| Crystal | Symmetry | System | Method | Remark | Charge-state transition level (+/0) referenced to the VBM [eV] |
|---|---|---|---|---|---|
| trigonal ScAl₃Se₆ | P-31c | scandium on the selenium site (Sc(Se)) | ML-r2SCAN with HSE06 band edges | further charges may be stable | 2.02 |
| NaAu(IO3)4 | P1 | Cl on O's site | ML-r2SCAN with HSE06 band edges | further charges may be stable | 2.57 |
| orthorhombic MgSiAs₂ | C222 | arsenic on the silicon site (As(Si)) | ML-DFT-HSE06 | further charges may be stable | 1.23 |
| monoclinic ordered In₀.₂₅Al₀.₇₅N | Cm | manganese-on-aluminum substitution (Mn(Al)) | ML-DD-RSH-CAM | further charges may be stable | 1.06 |
| triclinic KRbSrCr₂O₈ | P-1 | oxygen vacancy (V(O)) | ML-DFT-HSE06 | further charges may be stable | 3.68 |
| tetragonal Al₂Sn(BO₃)₂F₂ | I4₁/amd | cobalt-on-boron substitution (Co(B)) | ML-r2SCAN with HSE06 band edges | further charges may be stable | 0.63 |
| monoclinic Rb₃BP₂ | P2₁/c | carbon-on-phosphorus substitution (C(P)) | ML-r2SCAN with HSE06 band edges | further charges may be stable | 0.27 |
| β-BeO | - | fluorine-on-oxygen substitution (F(O)) | ML-DFT-HSE06 | further charges may be stable | 7.46 |
| Gd2Si2O7 | C2/m | interstitial O | ML-r2SCAN with HSE06 band edges | further charges may be stable | 1.07 |
| orthorhombic Ba₂Ge | Pnma | germanium interstitial (Geᵢ) | ML-DFT-HSE06 | further charges may be stable | 0.20 |
| tetragonal Hf₃PdO₈ | I-42m | hafnium interstitial (Hfᵢ) | ML-DD-RSH-CAM | further charges may be stable | 3.01 |
| tetragonal ordered Mg₀.₂₅Cd₀.₅Zn₀.₂₅Te | I-4 | chromium-on-magnesium substitution (Cr(Mg)) | ML-DD-RSH-CAM | further charges may be stable | 0.34 |
| orthorhombic MgSeO₄ | Pnma | copper-on-magnesium substitution (Cu(Mg)) | ML-r2SCAN with HSE06 band edges | further charges may be stable | 0.91 |
| monoclinic Sr₂MgTeO₆ | C2/m | gallium-on-oxygen substitution (Ga(O)) | ML-r2SCAN with HSE06 band edges | further charges may be stable | 3.14 |
| Ca3WO6 | R-3 | Cl on O's site | ML-DFT-HSE06 | further charges may be stable | 3.85 |
| rhombohedral YCuSe₂ | R-3m | copper interstitial (Cuᵢ) | ML-DFT-HSE06 | further charges may be stable | 2.09 |